Estimated by a model fitted to DFT

surrogate HSE06 hybrid DFT predicts that Sc on In's site next to interstitial vanadium (V, which isn't a vacancy) in zinc-blende InP (space group F-43m) has a binding energy of the complex for Fermi energy at the valence band edge (positive means attraction) of 0.17 eV.
estimated HSE06 hybrid DFT gives the Mn_i–Sc_Hf complex in monoclinic ordered Hf0.5Zr0.5O2 (space group Pc) (ordered alloy) (remark: shallow levels aren't counted) a charge-state transition level (1-/0) referenced to the VBM of 3.85 eV.
surrogate HSE06 hybrid DFT predicts that the Li_Ga–Be_Ga complex in cubic AsGa has a binding energy of the complex for neutral defects (positive means attraction) of 0.18 eV.
ML-estimated HSE06 hybrid DFT predicts that N diffusing interstitially in monoclinic HfO2 (space group P2_1/c) (monoclinic, q=-3) has a migration barrier of 2.32 eV.
ML-predicted HSE06 hybrid DFT predicts that the Li_i–C_O complex in anatase (O2Ti) has a binding energy of the complex for (C_O–Li_i)^{7+} formed from C_O^{6+} + Li_i^{1+} (positive means attraction) of -0.3 eV.
ML-predicted HSE06 hybrid DFT gives Ge on C's site next to P on C's site in 4H-SiC (space group P63mc) a binding energy of the complex for (Ge_C–P_C)^{1+} formed from Ge_C^{0} + P_C^{1+} (positive means attraction) of -0.13 eV.
ML-predicted HSE06 hybrid DFT gives a vacancy of O next to interstitial K in bixbyite In2O3 (space group Ia-3) a binding energy of the complex for (V_O–K_i)^{1+} formed from V_O^{1+} + K_i^{1+} + e⁻ (positive means attraction) of -0.03 eV.
surrogate HSE06 hybrid DFT predicts that the Cu_i–F_O complex in quartz (O2Si) (space group P3_221) has a binding energy of the complex for (F_O–Cu_i)^{2-} formed from F_O^{1-} + Cu_i^{1-} (positive means attraction) of 0.07 eV.
ML-HSE06 hybrid DFT gives W migration by the interstitial mechanism in Ga2O3 (space group C2/m) (β-phase, charge +2) a migration barrier of 1.26 eV.
ML-predicted r2SCAN meta-GGA gives Al migration by the vacancy mechanism in NiSi (space group Pnma) (orthorhombic, on Si's site, paired with a vacancy of Si) a migration barrier of 1.61 eV.
ML-HSE06 hybrid DFT predicts that the Fe_La–C_La complex in hexagonal La2O3 (space group P-3m1) has a binding energy of the complex for (C_La–Fe_La)^{6-} formed from C_La^{5-} + Fe_La^{1-} (positive means attraction) of 0.24 eV.
ML-HSE06 hybrid DFT gives the Sr_Mo–Re_Mo complex in 2H-MoS2 (space group P6_3/mmc) a binding energy of the complex for (Re_Mo–Sr_Mo)^{0} formed from Re_Mo^{1+} + Sr_Mo^{1-} (positive means attraction) of 0.72 eV.